# ML estimates

| formula | symmetry | functional | index of refraction at 589 nm |
|---|---|---|---|
| Sr9Mn3Pb4Br32 | I41/acd | ML-r2SCAN+rVV10 shifted to the HSE06 gap | 1.96 |
| Sn8H12FNO4Se | P-1 | ML-r2SCAN+rVV10 shifted to the HSE06 gap | 2.48 |
| Li3Y3ZrS8 | R-3m | ML-r2SCAN shifted to the HSE06 gap | 2.53 |
| Dy2O2S | P-4m2 | ML-r2SCAN shifted to the HSE06 gap | 2.23 |
| Bi2YS4H | P4/mmm | ML-r2SCAN+rVV10 shifted to the HSE06 gap | 3.68 |
| CsSc5S8 | C2/m | ML-r2SCAN shifted to the HSE06 gap | 2.64 |
| Te16H10Fe4O12S4 | P-1 | ML-r2SCAN+rVV10 shifted to the HSE06 gap | 3.17 |
| V3O2(GaO4)2 | P-1 | ML-r2SCAN shifted to the HSE06 gap | 2.33 |
| LiAg2GaCl6 | R3 | ML-r2SCAN shifted to the HSE06 gap | 1.89 |
| Na2Ra2CaAl4Cl20 | P2_1/c | ML-r2SCAN shifted to the HSE06 gap | 1.69 |
| C4H8N12O6 | P21/c | ML-r2SCAN+rVV10 shifted to the HSE06 gap | 1.83 |
| SrNSbTe3 | P2_1/m | ML-r2SCAN+rVV10 shifted to the HSE06 gap | 4.32 |
| Tl2NpTeSe4 | P2/m | ML-r2SCAN+rVV10 shifted to the HSE06 gap | 3.67 |
| CsCeIn4SeS7 | Cm | ML-r2SCAN+rVV10 shifted to the HSE06 gap | 2.25 |
| TlFe2Br6 | C2 | ML-r2SCAN+U+rVV10 shifted to the HSE06 gap | 2.13 |
| NaMnInF6 | P4_2nm | ML-r2SCAN+U shifted to the HSE06 gap | 1.45 |
| Na3Np7Sc2Cu3Te6O12 | P-4m2 | ML-r2SCAN shifted to the HSE06 gap | 3.03 |
| Ca2AuMoO6 | C2/m | ML-r2SCAN+U shifted to the HSE06 gap | 2.61 |
| RbAsF6 | R-3m | ML-r2SCAN shifted to the HSE06 gap | 1.39 |
| Ge4H14Cl4HgN2 | P2_1/c | ML-r2SCAN+rVV10 shifted to the HSE06 gap | 1.94 |
| AgCuAl2Se4 | I-4 | ML-r2SCAN shifted to the HSE06 gap | 2.67 |
| C9H15Pa3O | P-1 | ML-r2SCAN+rVV10 shifted to the HSE06 gap | 2.18 |
| CdBr2Cl3 | P-1 | ML-r2SCAN+rVV10 shifted to the HSE06 gap | 2.11 |
| NaScSi2O6 | C2/c | ML-r2SCAN shifted to the HSE06 gap | 1.68 |
| Ba4PbCl10 | I4/m | ML-r2SCAN+rVV10 shifted to the HSE06 gap | 1.84 |
| S6H6N4Te | P2_1/c | ML-r2SCAN+rVV10 shifted to the HSE06 gap | 2.41 |
| BiGaV2O8 | P-3m1 | ML-r2SCAN shifted to the HSE06 gap | 2.20 |
| SrB4Se7 | Pmn2_1 | ML-r2SCAN shifted to the HSE06 gap | 2.76 |
| Ho2IrO4S | Pbcm | ML-r2SCAN shifted to the HSE06 gap | 2.51 |
| Ba3InSe4Br | P1 | ML-r2SCAN+rVV10 shifted to the HSE06 gap | 2.37 |
| RbKLi2I4 | P2/m | ML-r2SCAN+rVV10 shifted to the HSE06 gap | 1.86 |
| Te8H4CuN2O4 | Pnma | ML-r2SCAN+rVV10 shifted to the HSE06 gap | 3.15 |